Estimates, from a fitted model

Each compound, then its ML-estimated shear modulus [GPa]
La0.5Pr0.5 = 15.0
AgI0.8Cl0.2 = 5.6
Hf0.9Nb0.1C0.967 = 195
As2Pd3 = 28.7
Cd3Sm = 26.8
Sr3Ti2 = 10.0
GeHo4Ni = 30.8
Hf3SiC2 (P63/mmc) = 134
ZnV = 68
C3MnNb4 = 123
Ca2GaFe3F16 = 29.6
Zn0.74Cd0.18Mg0.0784Ba0.0016Al2S4 = 36.3
CCr2 = 136
SrH = 17.1
Mg2FePb2F14 = 27.7
Fe2.225Sc0.7Ca0.081Mg0.069Al1.9Si3O12 = 98